A machine-learned model estimated all of the following values to approximate the stated functional; they are not calculations or measurements. Some random noise has been added.

ML-estimated HSE06 predicts the neutral-pair binding energy for the nearest-neighbour configuration of Nb on the Ca sublattice and the Ru interstitial in CaF2 to be 2.6 eV.
Result for a vacancy on the Mo sublattice with an adsorbed Cu atom as its nearest neighbour in monolayer MoTe2, ML-estimated HSE06 level, pair binding energy (energy of the isolated neutral defects minus that of the neutral pair): about 2.5 eV.
The table lists the ML-estimated HSE06 neutral-pair binding energy for ZnSe containing an interstitial C atom and F at an interstitial site as nearest neighbours as 2.1 eV.
System: the 1NN complex of F on the O sublattice with a vacancy on the O sublattice in bixbyite Sc2O3; functional: ML-estimated HSE06; neutral-pair binding energy: -0.75 eV.
Our ML-estimated HSE06 estimate of the pair binding energy (energy of the isolated neutral defects minus that of the neutral pair) for the Sc_i defect paired with the W_N substitutional defect at nearest-neighbour distance in orthorhombic Si2N2O is 3.4 eV.
This section concerns the Cu interstitial as a nearest neighbour of the F_O substitutional defect in bixbyite In2O3, whose pair stabilization energy (energy saved by combining two neutral defects into a neutral complex) in ML-estimated HSE06 is -0.15 eV.
Q: What is the ML-estimated HSE06 defect-pair binding energy (all species neutral, positive for attraction) for the nearest-neighbour pair of an extra vanadium atom between lattice sites and an interstitial Ru atom in LaAlO3? A: 1.3 eV.
The table lists the ML-estimated HSE06 pairwise binding energy for a pair of adjacent defects in InGaZnO4 comprising Na at an interstitial site and the Se_O substitutional defect (remark: all defects neutral) as -0.1 eV.
We report the ML-estimated HSE06 binding energy (separated minus paired, all defects neutral) for Cu on the Ti sublattice and the P-on-O substitution side by side in anatase TiO2 as 3.6 eV.
For the nearest-neighbour pair of an interstitial S atom and Cu at an interstitial site in Si2N2O (remark: all defects neutral), we find the ML-estimated HSE06 pair binding energy to be 3.46 eV.
What does ML-estimated HSE06 give for the pairing energy (isolated neutral defects minus neutral pair, positive if bound) of the 1NN complex of an interstitial Ni atom with Ru occupying one W site in bulk 2H-WSe2? 0.8 eV.
At the ML-estimated HSE06 level, the neutral-pair binding energy for the first-neighbour pair formed by a single Be atom replacing Sr and a single Nb interstitial in tetragonal SrTiO3 is 3.9 eV.
For a single As atom replacing Ga as a nearest neighbour of one Ni atom in an interstitial position in Ga2O3 (C2/m) (remark: all defects neutral), the binding energy at the ML-estimated HSE06 level of theory is 1.21 eV.
In the case of monoclinic HfO2 with an extra Mn atom between lattice sites sitting right next to an interstitial Ta atom, the pair binding energy (neutral charge states, negative if unbound) from ML-estimated HSE06 is 0.85 eV.
Applied to the nearest-neighbour pair of O occupying one As site and substitutional F on the As site in In0.5Ga0.5As, with In and Ga in alternate (001) planes (the real alloy is mostly random), ML-estimated HSE06 gives the binding energy (drop in energy from two distant neutral defects to one neutral pair) as about 0.34 eV.
The association energy (energy released on pairing, with all species neutral) that ML-estimated HSE06 assigns to an extra Cr atom between lattice sites next to substitutional Sb on the Si site in 4H-SiC is about 0.27 eV.
